ML-r²SCAN with HSE06 band edges predicts that Mo on Ca's site in BaCa(CO3)2 (Pmc21) (remark: further charges may be stable) has a trap level Et − Ev (0/−1) of 5.38 eV.
ML-DFT-r2SCAN gives RaSiF6 (R-3m) a bulk modulus K of 56 GPa.
ML-DD-RSH-CAM gives a Br_S center in LaPS (Pnma) (remark: further charges may be stable) a trap level Et − Ev (+1/0) of 0.76 eV.
ML-DFT-HSE06 gives Ba6Po5S (C2/m) an estimated electronic band gap of 2.15 eV.
ML-DFT-r2SCAN predicts that Bi2ZnZrO6 (P21) has an electron effective mass of 0.77 mₑ.
ML-DFT-r2SCAN predicts that NiBeTi3Ta5Ge3 (P3m1) has a bulk modulus K of 181 GPa.
an ML model of a dielectric-dependent hybrid + SOC predicts that the La0.5Y0.5ScO3–KTa0.5Nb0.5O3 heterointerface, coherently strained to (001)-oriented SrTiO3 (remark: this method failed a lab check) has a CBO (KTa0.5Nb0.5O3 relative to La0.5Y0.5ScO3) of -3.17 eV.
ML-HSE06 + SOC gives Al0.6875Ga0.3125As0.75P0.25/In0.375Ga0.625P on GaAs(001) (remark: this method failed a lab check) a VBO (Al0.6875Ga0.3125As0.75P0.25 relative to In0.375Ga0.625P) of -0.02 eV.
ML-rev-vdW-DF2 predicts that sodium thioantimonate(III) (P213) has a ΔEf of -0.96 eV atom⁻¹.
an ML model of a dielectric-dependent hybrid + SOC gives the CaTiO3–La0.5Y0.5ScO3 heterointerface, coherently strained to (001)-oriented PrScO3 (remark: this method failed a lab check) a CBO (La0.5Y0.5ScO3 relative to CaTiO3) of 2.46 eV.
an ML model of the study of adsorption in HSE06 (starting from r²SCAN's structures) gives Na2Cu2Sb2Pt(511) surface (Cmmm) a hybrid-DFT (HSE06) adsorption energy for *S of -0.90 eV.
ML-r²SCAN+rVV10 gives Pb(001) on YF3(111) (β-YF3 structure) (remark: this method failed a lab check) a work of separation W_sep of 0.30 J/m².
ML-r²SCAN+rVV10 gives amorphous carbon-tellurium-hydrogen (24 at.% C, 61 at.% Te and 15 at.% H, 2.254 g/cm3) (remark: a learned potential made the glass) a Young modulus of 37.2 GPa.
ML-r²SCAN, quasi-harmonic to first order gives the Co-Cu compound Co7Cu2 (P-31m) an αV/3 at 300 K (r2SCAN) of 12.1 ppm/°C.
ML-r²SCAN+U gives Rb2BeNiCl6 (rubidium beryllium nickel chloride) (I4/mmm) a hole effective mass of 2.86 mₑ.
ML-r²SCAN+rVV10 predicts that the Al(110)/monolayer BiOCl junction has a work of adhesion W_adh for rigid separation of 0.34 J/m².